Estimates for ideal, clean interfaces

estimated r²SCAN+rVV10 gives the Hf5Te4(100) [I4/m]/Cu2O(110) [Pn-3m] interface (remark: this method failed a lab check: work of separation) a separation work of 1.32 J/m^2.

estimated r²SCAN+rVV10 gives the HfSiO4(100) [I41/amd]/RbN3(001) [I4/mcm] interface a separation work of 1.1 J/m^2.

estimated r²SCAN+rVV10 gives the CaPdF6(01-12) [R-3]/CaTiO3(001) [Pnma] interface a separation work of 1.02 J/m^2.

estimated r²SCAN+rVV10 gives the LaFeO3(100) [Pnma]/K3OI(100) [Pm-3m] interface a separation work of 1.35 J/m^2.

estimated r²SCAN+rVV10 predicts that the NbSi2(10-11) [P6222]/LiPb(10-11) [R-3m] interface has a separation work of 1.62 J/m^2.

estimated r²SCAN+rVV10 gives the NaF(100) [Fm-3m]/CaNb2O6(010) [Pbcn] interface a separation work of 0.46 J/m^2.

estimated r²SCAN+rVV10 predicts that the Ti2AlN(0001) [P63/mmc]/AlAs(111)A [F-43m] interface (remark: this method failed a lab check: work of separation) has a separation work of 2.95 J/m^2.

estimated r²SCAN+rVV10 predicts that the SmRh(110) [Pm-3m]/MnPd(110) [P4/mmm] interface has a separation work of 2.91 J/m^2.